Surrogate-model predictions

Compound  Functional  Work of separation W_sep [J m⁻²]
RbO(001) (Immm)/aluminum antimonide (100) (F-43m) stack  surrogate r2SCAN+rVV10  0.43